Neural-network predictions (not simulated directly):

YVO4 (space group I41/amd), Si on V's site by ML-HSE06 (remark: further charges may be stable) => transition level above valence band (+1/0) 0.33 eV
ScGa3N4 (space group Cm), Ti on Sc's site by ML-HSE06 (remark: further charges may be stable) => transition level above valence band (+1/0) 3.23 eV
K2Ni3S4 (space group P63/mmc), Fe on Ni's site by ML-HSE06 (remark: further charges may be stable) => transition level above valence band (+1/0) 0.65 eV
orthorhombic Au2ZnSiS4 (space group Pmn21), substitutional Cr impurity at the Zn site by ML-HSE06 (remark: further charges may be stable) => transition level above valence band (+1/0) 0.02 eV
Sr3Ti2O7 (space group I4/mmm), Fe on Ti's site by ML-r2SCAN with HSE06 band edges (remark: further charges may be stable) => transition level above valence band (+1/0) 1.23 eV
tetragonal AgInSe2 (space group I-42d), H interstitial defect by ML-DD-RSH-CAM (remark: further charges may be stable) => transition level above valence band (+1/0) 1.29 eV
monoclinic SrLaMgTaO6 (space group Pc), substitutional Cr impurity at the Mg site by ML-HSE06 (remark: further charges may be stable) => transition level above valence band (+1/0) 4.01 eV
HfS2 (space group R-3m), interstitial Li by ML-HSE06 (remark: further charges may be stable) => transition level above valence band (+1/0) 1.79 eV
cubic ScN (space group Fm-3m), substitutional C impurity at the N site by ML-HSE06 (remark: further charges may be stable) => transition level above valence band (+1/0) 0.08 eV
CuAl2VN4 (space group P21), N vacancy by ML-DD-RSH-CAM (remark: further charges may be stable) => transition level above valence band (+1/0) 1.33 eV
rhombohedral La2(CN2)3 (space group R-3c), interstitial N by ML-HSE06 (remark: further charges may be stable) => transition level above valence band (+1/0) 1.56 eV
monoclinic ZnAl4As4Se (space group Cc), substitutional Si impurity at the Al site by ML-r2SCAN with HSE06 band edges (remark: further charges may be stable) => transition level above valence band (+1/0) 2.17 eV
cubic Mg3ZnSe4 (space group P-43m), Se-on-Zn antisite defect by ML-r2SCAN with HSE06 band edges (remark: further charges may be stable) => transition level above valence band (+1/0) 0.86 eV
monoclinic Ca4V2O9 (space group P21/c), substitutional Cl impurity at the O site by ML-HSE06 (remark: further charges may be stable) => transition level above valence band (+1/0) 2.87 eV
orthorhombic Ba3CaO4 (space group Cmmm), interstitial Ca by ML-r2SCAN with HSE06 band edges (remark: further charges may be stable) => transition level above valence band (+1/0) 3.41 eV
rhombohedral CsK4CuSb2 (space group R-3m), interstitial K by ML-r2SCAN+rVV10 with HSE06 band edges (remark: further charges may be stable) => transition level above valence band (+1/0) 1.57 eV
Ag2HgGeS4 (space group Pc), La on Ag's site by ML-HSE06 (remark: further charges may be stable) => transition level above valence band (+1/0) 1.51 eV
monoclinic GeAsSe (space group C2/m), substitutional I impurity at the Se site by ML-HSE06 (remark: further charges may be stable) => transition level above valence band (+1/0) 0.78 eV
tetragonal CaSn2Pb4S10 (space group I-42d), H interstitial defect by ML-HSE06 (remark: further charges may be stable) => transition level above valence band (+1/0) 1.59 eV
hexagonal Hf2N2Se (space group P63/mmc), substitutional Nb impurity at the Hf site by ML-HSE06 (remark: further charges may be stable) => transition level above valence band (+1/0) 1.38 eV
cubic ScO2 (space group Pa-3), substitutional N impurity at the O site by ML-HSE06 (remark: further charges may be stable) => transition level above valence band (+1/0) 2.04 eV
strontium vanadate fluorapatite (Sr5V3O12F), substitutional Mo impurity at the vanadium site by ML-HSE06 (remark: further charges may be stable) => transition level above valence band (+1/0) 4.42 eV
cubic SrGd2O4 (space group Fd-3m), substitutional B impurity at the O site by ML-HSE06 (remark: further charges may be stable) => transition level above valence band (+1/0) 2.98 eV
cubic CaS (space group Fm-3m), substitutional F impurity at the S site by ML-HSE06 (remark: further charges may be stable) => transition level above valence band (+1/0) 3.40 eV